Learned estimates of DFT results (not first-principles results)

When Mn2O8W3 [P63mc] is calculated with ML-r²SCAN+U, the me* in the ab plane is 5.2 mₑ.

When Ge3NiPt2Y3 [P-62m] is calculated with ML-DFT (r2SCAN), the lowest plasmon energy is 15.6 eV.

When CuFeSc3 [Pm-3m] is calculated with ML-DFT (r2SCAN), the interband ε2 at 0.5 eV is 55.

We ran ML-r²SCAN+rVV10 on GaPSeS3 [P1] (at 300 K) and found that its thermal diffusivity due to phonons is 3.80 mm²/s.

We ran ML-r²SCAN+U on Cu5Mn2O23Ti7 [P1] and found that its modulus of elasticity is 195 GPa.

We ran ML-DFT (r2SCAN) on CuF6W [Cc] (at 300 kelvin) and found that its phonon thermal conductivity parallel to c is 1.74 W/m-K.

We ran ML-r²SCAN+rVV10, against HSE06's band edges on a H interstitial (H(i)) in BiInTe3 [P21/m] and found that its deepest defect energy level (above the VBM or below the CBM, whichever is closer) is 0.205 eV.

When Sc2OSe2 [C2/m] is calculated with ML-DFT (r2SCAN), the modulus of elasticity is 92 GPa.

When Sr4MgGa2 [Pm] is calculated with ML-DFT (r2SCAN), the cohesive energy Ec is 2.31 eV atom⁻¹.

When Ba7GeLa14Te36Zn7 [R-3] is calculated with ML-DFT (r2SCAN), the vib. free energy (298 K) is -69 meV atom⁻¹.

When Zr12Mn9SiGe2 [Pm] is calculated with ML-DFT (r2SCAN), the calculated density is 6.58 g/cm3.

When melt-quenched amorphous Hf0.93Sr0.07O1.93 is calculated with ML-r²SCAN with HSE06's shift (remark: a learned potential made the glass; this method failed a lab check), the optical constant n at 633 nm is 2.063.